Machine-learning estimates, not calculations

{"formula": "alpha-aluminum oxide", "case": "Zr atom occupying an Al lattice site next to Cu at an interstitial site", "xc": "ML-HSE06", "remark": "shallow levels aren't counted", "transition level above valence band (-1/-2) [eV]": 7.75}
{"formula": "4H-silicon carbide", "case": "Sb atom occupying a C lattice site next to a C interstitial", "xc": "ML-estimated HSE06", "remark": "shallow levels aren't counted", "transition level above valence band (+2/+1) [eV]": 1.17}
{"formula": "monoclinic hafnia", "sg": "P21/c", "case": "I atom occupying an O lattice site next to a Nb atom occupying a Hf lattice site", "xc": "estimated HSE06", "remark": "shallow levels aren't counted", "transition level above valence band (+6/+4) [eV]": 0.24}